At the ML-HSE06+SOC level, the In0.125Al0.3125Ga0.5625P–Al0.3125Ga0.6875P0.625Sb0.375 heterointerface, pseudomorphic on GaAs0.875P0.125(001) (remark: this method failed a lab check) shows a conduction-band offset (second layer minus the first layer) of 0.19 eV.
According to ML-r2SCAN, SrAlTeZrOx glass (Sr:Al:Te:Zr = 63:28:5:4) (remark: a learned potential made the glass) has a static dielectric constant of 12.6.
At the ML-r2SCAN+rVV10 level, Al2In4Se8Sr2Te5 in Cmmm shows an electron band mass of 0.49 m₀.
According to ML-r2SCAN+rVV10, AsGaO6Pb in P312 has an E_form of -1.49 eV atom⁻¹.
According to ML-r2SCAN, BeCa2STe2 in Cmc21 has a static εr of 11.5.
According to ML-r2SCAN with hybrid band edges, Ti0.6Al0.4O1.54N0.17 on top of InAs (remark: a learned potential made the glass; this method failed a lab check) has a CBO (barrier for electrons) of 2.18 eV.
At the ML-r2SCAN level, the (10-14) surface of AgCoS2 in R-3m (from the bulk band edges) shows an ionisation energy of 5.42 eV.
At the ML-r2SCAN with hybrid band edges level, Y0.7Si0.3O1.65 on top of ML WS2 (remark: a learned potential made the glass; this method failed a lab check) shows a CBO (barrier for electrons) of 2.94 eV.
At the ML-HSE06 level, a Cl atom occupying a Te lattice site (ClTe) in Cd3SeTe2 in Fdd2 (remark: further charges may be stable) shows a (+/0) thermodynamic transition level above the valence band edge of 1.41 eV.
According to ML-r2SCAN+rVV10 with HSE06 band edges, the interface between Ta(110) and Si2N2O(110) has a barrier height ΦBn of 3.62 eV.
At the ML-r2SCAN+rVV10 level, P63/mmc K3P(0001) on Ibam Ba2ZnSb2(011) (remark: this method failed a lab check) shows an ideal work of separation of 0.55 J m⁻².
According to ML-r2SCAN+U, LaMn(PO4)2 in C2/m has an estimated energy band gap of 1.62 eV.
According to ML-r2SCAN+rVV10 with HSE06 band edges, RbTbSe2(11-20) (R-3m) covered by BN(0001) (P63/mmc) (remark: 4f levels left out) has a valence-band offset (film minus the substrate) of -1.82 eV.
At the ML-r2SCAN level, Ba2CdO6Te in P21/c shows a bulk elastic modulus of 120 GPa.
At the ML-DD-RSH-CAM level, a P monovacancy (VP) in GeHg2P4Sn in I-4 (remark: further charges may be stable) shows a (+/0) thermodynamic transition level above the valence band edge of 0.45 eV.
According to an ML model of the study of adsorption in HSE06 (starting from r2SCAN's structures), the (001) Mn2Si4W3 surface in C2 has a HSE06 adsorption energy of N of -1.19 eV.
According to ML-r2SCAN, La3SeSn in P63/mmc has a bulk elastic modulus of 53 GPa.
At the ML-r2SCAN+rVV10 level, I4/mmm TiAl3(112) on Fm-3m TaN(100) (remark: this method failed a lab check) shows an ideal work of separation of 2.49 J m⁻².
According to ML-r2SCAN, Al2CaF8 in C2/m (remark: without LO-TO splitting) has a maximum zone-center phonon frequency (no LO-TO splitting) of 713 1/cm.
According to ML-r2SCAN, a neutral P vacancy in La5Si3P in P63/mcm (P-rich) has a formation energy of 3.02 eV.
According to ML-HSE06, Zn on Al's site in MgAl2ZnWO8 in Pmn21 (remark: further charges may be stable) has an acceptor ionization energy (0/−) of 0.82 eV.
At the ML-r2SCAN level, Tc in Pt at 750 K shows a grain boundary segregation free energy of 0.02 eV.
According to ML-r2SCAN with HSE06's shift, amorphous As47Sb28Ge11Te14 (remark: a learned potential made the glass; this method failed a lab check) has an estimated optical band gap (Tauc) of 0.40 eV.
At the ML-r2SCAN+rVV10 level, C7H4BrN in Cc shows an electron band mass of 4.7 m₀.
At the ML-r2SCAN level, S solute in Ti at 550 K shows a grain boundary segregation free energy of -0.50 eV.
At the ML-r2SCAN+rVV10 level, TiGa3(101) (I4/mmm) on top of ThO2(111) (Fm-3m) (remark: this method failed a lab check) shows an ideal work of separation of 1.08 J m⁻².
At the ML-r2SCAN level, Ca5InCu4 in P4/mmm shows an E_form of -0.12 eV atom⁻¹.
According to an ML model of a learned potential, amorphous Al50Sb42Y8 oxide has a density of 4.05 g cm⁻³.
At the ML-r2SCAN+rVV10 level, Co2MnAl(110) (Fm-3m) on top of CaCd2Sb2(0001) (P-3m1) (remark: this method failed a lab check) shows an ideal work of separation of 1.79 J m⁻².
At the ML model of a dielectric-dependent hybrid+SOC level, the SrSn0.5Ti0.5O3–Ba0.5Sr0.5GeO3 heterointerface, pseudomorphic on SrTiO3(001) (remark: this method failed a lab check) shows a valence-band offset (first layer minus the second layer) of -0.54 eV.
At the ML-r2SCAN level, Ac2Se2Te in I-42d shows a modulus of rigidity of 25.8 GPa.
At the ML-r2SCAN, quasi-harmonic to first order level, LaBeAl3In3Fe8 in P2/m shows a mean linear thermal expansion coefficient at 300 K from r2SCAN of 12.0 ppm/°C.